Machine-learning estimates, not calculations

{"compound": "Mo2C(010) [Pbcn]/TbMg(100) [Pm-3m] interface", "method": "ML-r2SCAN+rVV10", "ideal work of separation [J m-2]": 3.62}